Estimated by a model fitted to DFT

We ran ML-predicted HSE on interstitial Al diffusion in cuprite Cu$_{2}$O (q=+3) and found that its migration barrier is 0.69 eV.

When interstitial As diffusion in zircon-type ZrSiO$_{4}$ (q=+5) is calculated with ML-estimated r²SCAN, the migration barrier is 1.44 eV.

We ran surrogate r²SCAN on interstitial Re diffusion in hexagonal La$_{2}$O$_{3}$ (q=+3) and found that its migration barrier is 1.69 eV.

We ran ML-estimated r²SCAN on diffusion of Y-site Na via Y vacancies in rhombohedral YOF (q=-5) and found that its migration barrier is 2.55 eV.

When Cr migration by the interstitial mechanism in Al2O3 [C2/m] (θ-phase, charge +1) is calculated with estimated HSE, the migration barrier is 0.43 eV.

When interstitial Fe diffusion in wurtzite ZnO (q=+2) is calculated with ML-r²SCAN, the migration barrier is 0.84 eV.

We ran ML-HSE on diffusion of Mg-site Y via Mg vacancies in rock-salt MgO (q=-1) and found that its migration barrier is 2.9 eV.

When Si migration by the interstitial mechanism in AlAs [F-43m] (zinc-blende, charge +2) is calculated with ML-r²SCAN, the migration barrier is 1.05 eV.

When Lu migration by the vacancy mechanism in In2O3 [Ia-3] (bixbyite, on In's site, paired with a vacancy of In, charge -3) is calculated with surrogate r²SCAN, the migration barrier is 2.53 eV.

We ran ML-predicted r²SCAN on Co migration by the interstitial mechanism in ZrO2 [P21/c] (monoclinic, charge +3) and found that its migration barrier is 3.45 eV.

We ran surrogate r²SCAN on diffusion of Ni-site F via Ni vacancies in fcc Ni and found that its migration barrier is 0.92 eV.

We ran surrogate r²SCAN on interstitial F diffusion in C54 TiSi$_{2}$ and found that its migration barrier is 0.74 eV.